Properties predicted by machine learning for real and hypothetical materials (not simulated directly):

[ML-r2SCAN with hybrid band edges] a-Ta0.9P0.1O2.5 deposited on 4H-SiC (remark: a learned potential made the glass; this method failed a lab check): electron barrier = 0.52 eV
[ML-r2SCAN+rVV10 with HSE06 band edges] AlCu2InTe4 (space group I-4), Si on the Al site (remark: further charges may be stable): transition level above valence band (0/-1) = 1.23 eV
[ML-DFT-r2SCAN] KC4O2F2H3S (space group C2/m) (remark: without LO-TO splitting): top optical phonon = 3092 cm⁻¹
[ML-r2SCAN+rVV10 with HSE06 band edges] F-43m CdTe(110) on Fd-3m Ge(111): valence offset (film less substrate) = -1.03 eV